A fitted model's guesses for known or invented materials:

## a-Nb₀.₉Zr₀.₁O₂.₄₅/SiGe₃ interface
ML-r2SCAN with hybrid band edges results
remark: a learned potential made the glass; this method failed a lab check
electron injection barrier: 0.71 eV